Output of a DFT surrogate for known or invented materials

ML-r2SCAN+U and HSE06 run on CaSn₂VO₇ (P3₁, no. 144) finished: ε(0) = 23.2
ML-r2SCANh run on Cs3V5O14 (P31m) finished: ε(0) = 13.4
ML-r2SCAN and r2SCAN+rVV10 run on Sr₄GeSe₅ (I4, no. 79) finished: ε(0) = 25.1
ML-r2SCAN+rVV10 run on Bi₂Ge₂O₅(OH)₄ (P1, no. 1) finished: ε(0) = 15.1
ML-r2SCAN meta-GGA run on Ca₂GaSbO₅ (Cmc2₁, no. 36) finished: ε(0) = 20.2
ML-r2SCAN and r2SCAN+rVV10 run on CaZnF₄ (P4₂/mbc, no. 135) finished: ε(0) = 7.9
ML-r2SCAN and HSE06 run on LiCu(TeO4)F (C2) finished: ε(0) = 10.0
ML-r2SCAN and r2SCAN+rVV10 run on CaYInSe₄ (P2/m, no. 10) finished: ε(0) = 13.0
ML-r2SCAN meta-GGA run on Cs₃BiF₈ (P-1, no. 2) finished: ε(0) = 6.7
ML-r2SCAN and r2SCAN+rVV10 run on Mg₂ZnSbAs (P2₁/m, no. 11) finished: ε(0) = 24.0
ML-r2SCAN and r2SCAN+rVV10 run on Cs2Ge3Se8 (C2/m) finished: ε(0) = 8.6
ML-r2SCAN+U and HSE06 run on RaFe₃(AsO₄)₃ (Imma, no. 74) finished: ε(0) = 10.9